# Properties predicted by machine learning for materials that may not exist (not simulated directly)

According to ML-DFT (r2SCAN), RuZn₂Mn₃Zr₂Y₂ (Pm, #6) has a crystal density of 6.68 g/cm^3.
At the ML-DFT (r2SCAN) level, CrPt₆Mn (P4/mmm, #123) shows an estimated SOC-corrected band gap of 0.00 eV.
At the ML-DFT (r2SCAN) level, PdCo₂ (P-3m1, #164) shows a shear-wave speed cs of 2.89 km/s.
At the ML-r²SCAN+rVV10 level, BeRb₂GeTe₄ (I-42m, #121) (for T = 300 K) shows a κL along c of 1.60 W/m-K.
According to ML-r²SCAN+rVV10, NbCo₃Te₄ (P-43m, #215) has a vibrational free energy F_vib at T = 1000 K of -438 meV per atom.
At the ML-r²SCAN with spin–orbit coupling level, In₂V₂Se₃S₃ (Pcca, #54) shows a r2SCAN band gap with spin-orbit coupling of 0.47 eV.
At the ML-DFT (r2SCAN) level, Pt₃Sn₅Ni₂Mg₅Ca₅ (Cmc2₁, #36) shows an elastic stiffness C12 of 43 GPa.
At the ML-DFT (r2SCAN) level, Rh₂Ge (Pmma, #51) shows a Poisson ratio of 0.343.
According to ML-DFT (r2SCAN), GaPtRhTi (I-4m2, #119) has an absorption cross section per unit volume of a small sphere in water from 400 to 700 nm of 8.31 μm²/μm³.
At the ML-DFT (r2SCAN) level, AlMg₃La₄ (P4/mmm, #123) shows a mean acoustic wave velocity of 2.45 km/s.
According to ML-r²SCAN+rVV10, a film of fcc gold (111) on tetragonal Si₃Ge (210) [diamond structure (310)] has a shortest nearest-neighbor distance across the interface of 2.39 Å.
According to ML-DFT (r2SCAN), MoCa₂O₅ (P2₁/c, #14) has a r2SCAN Eg w/o SOC of 2.71 eV.